# ML estimates for real and hypothetical materials (not first-principles results)

Within ML-r²SCAN+rVV10, a (3-1-21)-oriented MgSiF6 surface (space group R-3, no. 148) is found to have a surface energy σ of 0.8 J/m^2.
Within ML-r²SCAN with HSE06 band edges, Cl_O in SrO (space group Fm-3m, no. 225) (in the growth that favours it most) (remark: further charges may be stable) is found to have a defect formation enthalpy with the Fermi energy at midgap of -0.1 eV.
largely disordered NiSr on amorphous ZrO2 with 4.5 O/nm² between them was studied in ML-r²SCAN (remark: a learned potential made the glass), where its work of separation W_sep without relaxation equals 3.2 J/m^2.
Within ML-r²SCAN+rVV10 with HSE06 band edges, tetragonal Ba2SnO4(001) grown on trigonal CaMg2As2(0001) is found to have a hole barrier from the film into the substrate of -3.1 eV.
Within ML-r²SCAN+rVV10, TaTi2Te2 in bilayer form (remark: this method failed a lab check) is found to have an interlayer separation energy of 0.40 J/m^2.
Within ML-r²SCAN, an isolated Se solute atom in Sn (space group I4_1/amd, no. 141) is found to have an E_sol relative to the pure solute element of -0.2 eV.
Within ML-RPBE, the (011) surface of LaNi2ZnAl4 (space group Immm) is found to have a RPBE-calculated adsorption energy E_ads for CH3 of 0.4 eV.
Within ML-r²SCAN, ZrW3 (space group I4_1/acd, no. 142) is found to have a bulk elastic modulus of 235 GPa.
N_Se in AgBi2Se3Cl (space group P2_1/m, no. 11) (in the growth that favours it most) was studied in ML-r²SCAN+rVV10 with HSE06 band edges (remark: further charges may be stable), where its defect formation enthalpy with the Fermi energy at midgap equals 3.1 eV.
Within ML-r²SCAN+rVV10, Zr2PTe2 (space group R-3m, no. 166) is found to have a bulk elastic modulus of 45 GPa.
Within ML-r²SCAN+rVV10 with HSE06 band edges, Si_Mg in Ag2SiMgTe4 (space group I-4, no. 82) (in the growth that favours it most) (remark: further charges may be stable) is found to have a defect formation enthalpy with the Fermi energy at midgap of 1.4 eV.
Within ML-r²SCAN, the (010) surface of V12ReOs3 (space group Cm) is found to have a vacuum work function of 4.7 eV.